Surrogate-model predictions

Compound	Space group	Case	Method	Result
baddeleyite-type HfO2	-	(C_O + Na_Hf) complex	ML-estimated HSE06	Eb (isolated defects minus complex) for C_O^{+6} + Na_Hf^{-3} -> (C_O–Na_Hf)^{+3} 4.64 eV
β-Ga2O3	-	(Cl_O + I_O) complex	ML-estimated HSE06	Eb (isolated defects minus complex) for Cl_O^{+1} + I_O^{+1} -> (Cl_O–I_O)^{+2} -0.2 eV
cubic magnesium oxide MgO	Fm-3m	(F_O + V_Mg) complex	ML-estimated HSE06	Eb (isolated defects minus complex) for Fermi level at the valence band maximum 0.25 eV
zinc-blende ZnTe	-	(Cl_Te + Sr_Zn) complex	ML-predicted HSE06	Eb (isolated defects minus complex) for Cl_Te^{-1} + Sr_Zn^{0} -> (Cl_Te–Sr_Zn)^{-1} 0.71 eV
theta-Al2O3	C2/m	Ni on Al's site next to interstitial Cu	ML-predicted HSE06	Eb (isolated defects minus complex) for Ni_Al^{-2} + Cu_i^{+1} -> (Ni_Al–Cu_i)^{-1} 1.93 eV
zinc-blende SiGe	-	(B_Ge + P_Ge) complex, long-range-ordered alloy	ML-HSE06	Eb (isolated defects minus complex) for neutral defects 1.3 eV
α-quartz GeO2	P3121	(Al_Ge + Te_O) complex	surrogate HSE06	Eb (isolated defects minus complex) for Al_Ge^{+1} + Te_O^{+2} -> (Al_Ge–Te_O)^{+3} 3.58 eV
cuprite Cu2O	-	(Na_Cu + Sn_Cu) complex	ML-predicted HSE06	Eb (isolated defects minus complex) for Fermi level at the valence band maximum 0.18 eV
wurtzite GaN	-	(F_N + Sr_Ga) complex	ML-estimated HSE06	Eb (isolated defects minus complex) for F_N^{+2} + Sr_Ga^{-1} -> (F_N–Sr_Ga)^{+1} 1.99 eV
wurtzite ZnO	P63mc	(Fe_Zn + Sn_Zn) complex	ML-predicted HSE06	Eb (isolated defects minus complex) for Fe_Zn^{0} + Sn_Zn^{+1} -> (Fe_Zn–Sn_Zn)^{+1} 0.14 eV
diamond-cubic Ge	Fd-3m	Co on Ge's site next to Zn on Ge's site	ML-HSE06	Eb (isolated defects minus complex) for Co_Ge^{0} + Zn_Ge^{-2} + h⁺ -> (Co_Ge–Zn_Ge)^{-1} 0.5 eV
monoclinic indium gallium zinc oxide InGaZnO4	P2/m	(Sc_Zn + Si_Zn) complex, long-range-ordered alloy	ML-HSE06	Eb (isolated defects minus complex) for Fermi level at the valence band maximum -0.5 eV
diamond cubic Si	Fd-3m	In on Si's site next to Mo on Si's site	surrogate HSE06	Eb (isolated defects minus complex) for Fermi level in the middle of the gap 1.3 eV
c-In2O3	-	(V_O + F_i) complex	ML-predicted HSE06	Eb (isolated defects minus complex) for V_O^{+2} + F_i^{-1} -> (V_O–F_i)^{+1} 1.51 eV
zinc-blende InP	F-43m	Cl on P's site next to Hf on In's site	surrogate HSE06	Eb (isolated defects minus complex) for Fermi level in the middle of the gap -0.67 eV
rutile SnO2	P42/mnm	Re on Sn's site next to S on O's site	ML-HSE06	Eb (isolated defects minus complex) for Re_Sn^{+3} + S_O^{+2} -> (Re_Sn–S_O)^{+5} -1.28 eV
beta-Si3N4	-	(Sn_Si + Ti_Si) complex	estimated HSE06	Eb (isolated defects minus complex) for Sn_Si^{0} + Ti_Si^{-1} -> (Sn_Si–Ti_Si)^{-1} 0.01 eV
HfZrO4	Pc	Sr on Hf's site next to interstitial Na, an ordered alloy	ML-predicted HSE06	Eb (isolated defects minus complex) for Sr_Hf^{+1} + Na_i^{+1} -> (Sr_Hf–Na_i)^{+2} 0.14 eV
h-BN	P63/mmc	(V_N + Cl_i) complex	ML-predicted HSE06	Eb (isolated defects minus complex) for V_N^{0} + Cl_i^{+1} -> (V_N–Cl_i)^{+1} 2.98 eV
zinc-blende CdTe	F-43m	(Br_Te + C_Te) complex	ML-predicted HSE06	Eb (isolated defects minus complex) for Fermi level at the valence band maximum 0.26 eV
zinc-blende GaAs	F-43m	(Si_As + Fe_i) complex	ML-predicted HSE06	Eb (isolated defects minus complex) for Si_As^{-1} + Fe_i^{+1} -> (Si_As–Fe_i)^{0} 0.52 eV
cubic diamond (C)	-	(Ga_C + Fe_i) complex	estimated HSE06	Eb (isolated defects minus complex) for neutral defects 4.51 eV
zinc-blende AlAs	F-43m	Br on As's site next to a vacancy of Al	ML-HSE06	Eb (isolated defects minus complex) for Br_As^{+2} + V_Al^{-1} -> (Br_As–V_Al)^{+1} 1.94 eV
cubic Y2O3	-	(Cu_Y + F_O) complex	ML-HSE06	Eb (isolated defects minus complex) for Cu_Y^{-1} + F_O^{+1} -> (Cu_Y–F_O)^{0} 0.92 eV
CuAu-I ordered InGaAs2	-	(Ti_In + Y_Ga) complex, long-range-ordered alloy	surrogate HSE06	Eb (isolated defects minus complex) for Ti_In^{+1} + Y_Ga^{0} -> (Ti_In–Y_Ga)^{+1} 0.11 eV
4H-SiC	P63mc	vacancy of C next to interstitial Na	ML-predicted HSE06	Eb (isolated defects minus complex) for Fermi level in the middle of the gap 0.81 eV
alpha-quartz SiO2	-	(Y_Si + V_O) complex	ML-HSE06	Eb (isolated defects minus complex) for Y_Si^{-1} + V_O^{+2} -> (Y_Si–V_O)^{+1} 4.91 eV
rutile (TiO2)	-	(Mo_Ti + V_Ti) complex	ML-estimated HSE06	Eb (isolated defects minus complex) for neutral defects 3.03 eV
2H-WSe2	P63/mmc	C on Se's site next to interstitial O	ML-HSE06	Eb (isolated defects minus complex) for C_Se^{0} + O_i^{0} -> (C_Se–O_i)^{0} 1.07 eV
monoclinic ZrO2	P21/c	(As_O + La_Zr) complex	ML-predicted HSE06	Eb (isolated defects minus complex) for As_O^{+5} + La_Zr^{-1} -> (As_O–La_Zr)^{+4} 1.47 eV
molybdenite (MoS2)	P63/mmc	(Ga_Mo + W_Mo) complex	ML-estimated HSE06	Eb (isolated defects minus complex) for Ga_Mo^{-1} + W_Mo^{0} -> (Ga_Mo–W_Mo)^{-1} -0.12 eV
orthorhombic Si2N2O	Cmc21	(V_O + Cl_i) complex	ML-estimated HSE06	Eb (isolated defects minus complex) for V_O^{-2} + Cl_i^{-1} -> (V_O–Cl_i)^{-3} 0.95 eV